Approximate values from a learned model for real and hypothetical materials (not first-principles results).

With ML-r²SCAN+rVV10, we obtain for Hf0.45La0.43Ta0.12O1.85 glass (remark: a learned potential made the glass) a mean number of nearest neighbours around a cation of 6.6.